ML-r2SCAN predicts that orthorhombic MnRu$_{3}$Zn$_{2}$ (#65) has a bulk modulus of 204 GPa. ML-r2SCAN+rVV10 gives cubic InSb(110) covered by cubic Yb(111) (remark: this method failed a lab check) a work of separation of 1.80 J/m². ML-r2SCAN with HSE06 band edges predicts that a VIr/GaAs(110) Schottky junction (remark: this method failed a lab check) has an electron barrier of 0.53 eV. ML-r2SCAN+rVV10 predicts that amorphous In4Se66Ge30 (remark: a learned potential made the glass) has a formation energy of -0.20 eV/atom. ML-r2SCAN predicts that a (10$\bar{1}$)-oriented surface of monoclinic CuAuSe$_{4}$ (#11) (from the bulk band edges) has an ionization potential of 5.11 eV. ML-r2SCAN+rVV10 gives LaY3Bi4 (Cmmm) a shear modulus of 35.5 GPa. ML-r2SCAN gives tetragonal YTiZn$_{4}$ (#123) a plasma frequency of 3.32 eV. ML-r2SCAN+rVV10 and HSE06 gives tetragonal Zn$_{4}$MnTe$_{4}$Se (#82) an electronic permittivity of 7.04.